{"compound": "tetragonal SrTe₃", "space_group": "P4̄2₁m, #113", "system": "tellurium-site bromine, in the growth limit that most favours this defect", "method": "ML-r2SCAN+rVV10 with HSE06 band edges", "remark": "further charges may be stable", "midgap formation energy [eV]": 0.85}
{"compound": "rhombohedral CuAlP₂Se₆", "space_group": "R3, #146", "system": "selenium-site nitrogen, in the growth limit that most favours this defect", "method": "ML-r2SCAN+rVV10 with HSE06 band edges", "remark": "further charges may be stable", "midgap formation energy [eV]": 1.94}
{"compound": "tetragonal ZnSnP₂", "space_group": "I4̄2d, #122", "system": "tin-site mercury, in the growth limit that most favours this defect", "method": "ML-r2SCAN with HSE06 band edges", "remark": "further charges may be stable", "midgap formation energy [eV]": 1.23}
{"compound": "SnSe", "space_group": "Pnma", "system": "Te on Sn's site, in the growth that favours it most", "method": "ML-r2SCAN+rVV10 with HSE06 band edges", "remark": "further charges may be stable", "midgap formation energy [eV]": 1.32}
{"compound": "cubic CaS", "space_group": "Fm3̄m, #225", "system": "sulfur vacancy, in the growth limit that most favours this defect", "method": "ML-r2SCAN+rVV10 with HSE06 band edges", "remark": "further charges may be stable", "midgap formation energy [eV]": -0.54}
{"compound": "Co2O3", "space_group": "C2/m", "system": "Fe on Co's site, in the growth that favours it most", "method": "ML-r2SCAN with HSE06 band edges", "remark": "further charges may be stable", "midgap formation energy [eV]": 0.31}
{"compound": "orthorhombic Li₂CdGeS₄", "space_group": "Pmn2₁, #31", "system": "lanthanum in an interstitial position", "method": "an ML model of the study of a defect (r2SCAN, against HSE06's band edges)", "remark": "further charges may be stable", "defect formation energy at mid-gap under the most favorable growth conditions [eV]": 3.15}
{"compound": "tetragonal Mg₂TeSe", "space_group": "I4̄2d, #122", "system": "magnesium-site iron, in the growth limit that most favours this defect", "method": "ML-r2SCAN+rVV10 with HSE06 band edges", "remark": "further charges may be stable", "midgap formation energy [eV]": 0.61}
{"compound": "monoclinic Sc₄SeS₅", "space_group": "C2/m, #12", "system": "scandium-site vanadium, in the growth limit that most favours this defect", "method": "ML-r2SCAN with HSE06 band edges", "remark": "further charges may be stable", "midgap formation energy [eV]": 0.20}
{"compound": "rhombohedral KInO₂", "space_group": "R3̄m, #166", "system": "potassium interstitial, in the growth limit that most favours this defect", "method": "ML-r2SCAN with HSE06 band edges", "remark": "further charges may be stable", "midgap formation energy [eV]": 3.08}
{"compound": "AgInW2O8", "space_group": "P2/c", "system": "Nb on W's site, in the growth that favours it most", "method": "ML-r2SCAN with HSE06 band edges", "remark": "further charges may be stable", "midgap formation energy [eV]": 0.71}
{"compound": "orthorhombic Li₂AgI₃", "space_group": "Cmc2₁, #36", "system": "iodine-site tellurium", "method": "an ML model of the study of a defect (r2SCAN+rVV10, against HSE06's band edges, with one trapped carrier's self-interaction removed)", "remark": "further charges may be stable", "defect formation energy at mid-gap under the most favorable growth conditions [eV]": 0.89}
{"compound": "hexagonal GaTe", "space_group": "P6₃/mmc, #194", "system": "tellurium-site arsenic, in the growth limit that most favours this defect", "method": "ML-r2SCAN+rVV10 with HSE06 band edges", "remark": "further charges may be stable", "midgap formation energy [eV]": 0.29}
{"compound": "BiSb7Te12", "space_group": "C2/m", "system": "Cl on Te's site", "method": "an ML model of the study of a defect (r2SCAN+rVV10, against HSE06's band edges)", "remark": "further charges may be stable", "defect formation energy at mid-gap under the most favorable growth conditions [eV]": 0.66}
{"compound": "tetragonal TlInS₂", "space_group": "I4/mcm, #140", "system": "sulfur vacancy", "method": "an ML model of the study of a defect (r2SCAN+rVV10, against HSE06's band edges)", "remark": "further charges may be stable", "defect formation energy at mid-gap under the most favorable growth conditions [eV]": 1.03}
{"compound": "monoclinic CaB₂Te₄", "space_group": "P2₁/c, #14", "system": "tellurium interstitial, in the growth limit that most favours this defect", "method": "ML-r2SCAN with HSE06 band edges", "remark": "further charges may be stable", "midgap formation energy [eV]": 1.48}